Estimates for ideal, clean interfaces

Formula, Theory, Remark, Work of separation [J/m²]
Co2MnSn (100) (Fm-3m) on top of InAs (100) (F-43m), ML-estimated r2SCAN+rVV10, this method failed a lab check: work of separation, 2.9
Ru (0001) (P63/mmc) on top of C (0001) (P63/mmc), ML-estimated r2SCAN+rVV10, -, 0.78
Al2O3 (100) (C2/m) on top of ScPdSb (100) (F-43m), ML-estimated r2SCAN+rVV10, -, 0.47
R-3m MoB2(01-12) on P-3m1 HfS2(0001), ML-estimated r2SCAN+rVV10, this method failed a lab check: work of separation, 1.16
AgScO2 (01-12) (R-3m) on top of CuNbO3 (110) (C2/m), ML-estimated r2SCAN+rVV10, -, 1.28
Pm-3n V3Sn(100) on R32 Ni3S2(10-11), ML-estimated r2SCAN+rVV10, -, 2.96
TiN (100) (Fm-3m) on top of Cu2HgSiTe4 (001) (I-42m), ML-estimated r2SCAN+rVV10, this method failed a lab check: work of separation, 0.98
AlInAs2 (001) (P-4m2) [zincblende (100)] on top of CrN (100) (Fm-3m), ML-estimated r2SCAN+rVV10, -, 1.08
Ir2Si (001) (Pnma) on top of InF3 (10-14) (R-3c), ML-estimated r2SCAN+rVV10, this method failed a lab check: work of separation, 1.47
Fd-3m C(111) on F-43m BeS(110), ML-estimated r2SCAN+rVV10, -, 1.78
TiW (111) (Fd-3m) [bcc (111)] on top of NaHoS2 (0001) (R-3m), ML-estimated r2SCAN+rVV10, this method failed a lab check: work of separation, 1.61
Pt3Si (110) (C2/m) on top of SnO2 (100) (P42/mnm), ML-estimated r2SCAN+rVV10, this method failed a lab check: work of separation, 1.83
ThNi2 (0001) (P6/mmm) on top of VNi3 (101) (I4/mmm), ML-estimated r2SCAN+rVV10, -, 5.34
Ni3S2 (10-11) (R32) on top of CoAl (111) (Pm-3m), ML-estimated r2SCAN+rVV10, -, 2.87
Fm-3m ZrB12(100) on R-3m Bi2Te2Se(0001), ML-estimated r2SCAN+rVV10, this method failed a lab check: work of separation, 0.72
ThN (100) (Fm-3m) on top of InTaO4 (110) (P2/c), ML-estimated r2SCAN+rVV10, this method failed a lab check: work of separation, 2.8